Task: estimate the ML-r²SCAN result for Mg3V2Sn18 (Fd-3m).
Answer: interband ε2 at 3 eV 17.4